Machine-learning estimates, not calculations

Q: What does ML-predicted HSE06 give for the Te_O-Ti_Y pair in bixbyite Y2O3 (remark: shallow levels aren't counted)?
A: The +3/+1 thermodynamic level (from VBM) is 1.45 eV.